Predictions of a model fitted to DFT for real and hypothetical materials (not calculations).

[ML-r2SCAN] Ti3H4 [Fd-3m]: compression modulus = 142 GPa
[ML-r2SCAN+rVV10 with HSE06 band edges] tetragonal AlGaAs2 (112) [zincblende (110)] with a cubic RuAl (100) overlayer (remark: this method failed a lab check): ΦBn = 0.9 eV